KHfScInO7 [P2_1/c] was studied in ML-PBEsol+U, where its total (electronic + ionic) dielectric constant equals 14. La2ScAlSe6 [P2_1/c] was studied in ML-r2SCAN, where its total (electronic + ionic) dielectric constant equals 23. MnV2F6 [C2/m] was studied in ML-r2SCAN+U and HSE06, where its total (electronic + ionic) dielectric constant equals 5.4. Within ML-r2SCAN+U, NaCuMnScO4 [P2_1/m] is found to have a total (electronic + ionic) dielectric constant of 14.